Approximate values from a learned model for real and hypothetical materials

With ML-r2SCAN, we obtain for Cs2TiV4O11 (I41) (at 300 K) a phonon thermal conductivity of the isotopically pure crystal of 1.40 W/m·K.

With ML-r²SCAN with HSE06 band edges, we obtain for Nb4N5 on top of c-BN(001) (remark: this method failed a lab check) a ΦBn of 3.25 eV.

With ML-r²SCAN with hybrid band edges, we obtain for amorphous Lu0.6Ca0.4O1.3 on GaN (remark: a learned potential made the glass; this method failed a lab check) a conduction band offset (Lu0.6Ca0.4O1.3 relative to GaN) of 1.30 eV.

Calculations on P-6m2 TaN(10-10) on R3m KBrO3(11-20) with ML-r²SCAN+rVV10 with HSE06 band edges (remark: this method failed a lab check) yield a ΦBn of 1.86 eV.

Calculations on the (10-10) surface of CsLuO2 (P63/mmc) with ML-r2SCAN yield a surface energy σ of 0.51 J/m².

Calculations on palladium bromide (R-3) with ML-HSE06 yield a predicted band gap Eg of 2.14 eV.

Calculations on BiHgS4Sc (P21/c) with ML-DD-r²SCANH with spin-orbit coupling yield a predicted band gap Eg of 2.01 eV.

Calculations on a (210)-oriented AlHfZn surface (Pnma) with ML-RPBE yield a RPBE-calculated oxygen adsorption energy ΔE_O* of -2.10 eV.

With ML-r²SCAN+rVV10, we obtain for Mn2PS6 (Pmna) a shear modulus of 24.8 GPa.

Calculations on K2CrF8 (C2/m) with ML-r2SCAN yield an average electron effective mass of 15.9 m0.

With ML-r2SCAN, we obtain for GePtTe (Pbca) (T = 300 K) a phonon thermal conductivity of the isotopically pure crystal of 12.9 W/m·K.

With ML-r2SCAN, we obtain for Np3Zr5N8 (R-3m) a B0 of 216 GPa.

Calculations on a-Co–Mn–Al–Zr (52 at.% Co, 27 at.% Mn, 11 at.% Al and 10 at.% Zr) with ML-r2SCAN (remark: a learned potential made the glass) yield a ρ of 7.15 g/cc.

With ML-HSE06, on the structure from r²SCAN+U, we obtain for HfO4V (C2/m) an ε∞ of 4.15.

With ML-r2SCAN, we obtain for a (100)-oriented CoOS surface (Pbca) an ionization energy of 5.06 eV.

Calculations on a tellurium substitutional on iodine in Ga2I6Th (P21/c) with ML-HSE06 (remark: further charges may be stable) yield a (0/-1) CTL above the VBM of 0.89 eV.

With ML-r²SCAN+U+rVV10, we obtain for Cl6PbSr (C2) a B0 of 14.8 GPa.

Calculations on ScGaO3 (Pnma) with ML-r²SCAN+rVV10 yield an average electron effective mass of 1.56 m0.

With ML-HSE06, we obtain for melt-quenched amorphous Si0.55Al0.23La0.22Ox (remark: a learned potential made the glass) a predicted Eg including tail states of 5.70 eV.

With ML-r²SCAN+rVV10 with HSE06 band edges, we obtain for 1L-phosphorene in contact with Cu3Au(111) (remark: this method failed a lab check) a ΦBn of 0.45 eV.

With ML-r²SCAN+rVV10 with HSE06 band edges, we obtain for monolayer phosphorene on Pd(110) (remark: this method failed a lab check) a ΦBn of 0.59 eV.

Calculations on Pnna GeAsSe(001) on P-43m Cu3TaS4(100) with ML-r²SCAN+rVV10 (remark: this method failed a lab check) yield an interfacial work of separation of 0.55 J/m².

With ML-r²SCAN+rVV10 with HSE06 band edges, we obtain for I-4 ZnIn2Se4(001) on P63/mmc InSe(0001) a valence band lineup (ZnIn2Se4 measured from InSe) of 0.43 eV.

With ML-r2SCAN, we obtain for In2Y2Zn (P-3m1) an enthalpy of formation of -0.49 eV per atom.